Values estimated by a neural network for materials that may not exist (not first-principles results)

[ML-r²SCAN] Pt₃Te₂Br₆ (space group R3̄): minimum lattice thermal conductivity κ_min = 0.281 W/mK
[ML-r2SCAN+rVV10] Na2Te (space group Fm-3m), at 300 K: median τ of heat-carrying phonons = 14.8 ps
[ML-r²SCAN] Zr₄SrC₅ (space group I4/m): cohesive energy per atom = 6.80 eV per atom
[ML-r2SCAN+rVV10 shifted to the HSE06 gap] K4LiBi2Rh (space group P-6m2): threshold energy for direct absorption of 10 per micrometer = 1.47 eV